Machine-learning estimates, not calculations

Q: What does estimated HSE06 give for the Cu_Hf-V_Hf associate in HfO2 (hafnium oxide) (space group No. 29) (remark: shallow levels aren't counted)?
A: The transition level above valence band (-3/-5) is 2.33 eV.

Task: estimate the estimated HSE06 result for Sn_i migration in SiC (silicon carbide) (space group No. 216) (3C, q = 0).
Answer: migration barrier 2.24 eV

Task: estimate the estimated HSE06 result for the N_O-Co_i associate in alpha-alumina.
Answer: binding energy (positive if they attract) (N_O(-1) + Co_i(+1) → N_O–Co_i(0)) 0.97 eV

Task: estimate the ML-HSE06 result for Al on Si's site next to Ca on Si's site in diamond cubic Si (space group Fd-3m) (remark: shallow levels aren't counted).
Answer: transition level above valence band (0/-1) 0.55 eV